Machine-learning estimates, not calculations

According to ML-r2SCAN+rVV10, rhombohedral AgScO2(0001) with a tetragonal ZnGa2Se4(100) overlayer has an interfacial work of separation of 0.6 J m-2.

At the ML-r2SCAN+rVV10 level, CuAu(101) on SrHfO3(001) (orthorhombic perovskite structure) (remark: this method failed a lab check: a work of adhesion's change between two substrates) shows an interfacial work of separation of 1.1 J m-2.

According to ML-r2SCAN+rVV10, tetragonal AgAlTe2(101) with a rhombohedral Bi4Se3(0001) overlayer (remark: this method failed a lab check: work of separation) has an interfacial work of separation of 0.3 J m-2.

According to ML-r2SCAN+rVV10, P21/c TaON(100) on Pnma YAlO3(100) has an interfacial work of separation of 1.5 J m-2.

At the ML-r2SCAN+rVV10 level, hexagonal NbB2(0001) with an orthorhombic ScGe2(010) overlayer shows an interfacial work of separation of 4.6 J m-2.

At the ML-r2SCAN+rVV10 level, hexagonal YCo5(0001) with a cubic TiW(110) [bcc (110)] overlayer shows an interfacial work of separation of 4.8 J m-2.

According to ML-r2SCAN+rVV10, tetragonal FePt(001) with a rhombohedral Pd20Te7(01-12) overlayer has an interfacial work of separation of 3.4 J m-2.

At the ML-r2SCAN+rVV10 level, tetragonal CaGeN2(110) with a tetragonal Ti5Te4(110) overlayer (remark: this method failed a lab check: work of separation) shows an interfacial work of separation of 0.9 J m-2.

According to ML-r2SCAN+rVV10, Cmcm Ta3N5(001) on P-3m1 Ag2BaS2(0001) has an interfacial work of separation of 1.4 J m-2.

According to ML-r2SCAN+rVV10, Sb(0001) bonded to orthorhombic perovskite-type LaScO3(100) (remark: this method failed a lab check: a work of adhesion's change between two substrates) has an interfacial work of separation of 0.4 J m-2.

At the ML-r2SCAN+rVV10 level, tetragonal SrBr2(110) with a rhombohedral GaGeTe(0001) overlayer shows an interfacial work of separation of 0.2 J m-2.

At the ML-r2SCAN+rVV10 level, trigonal Zr5Te6(11-20) with a cubic Sr3SnO(110) overlayer shows an interfacial work of separation of 0.9 J m-2.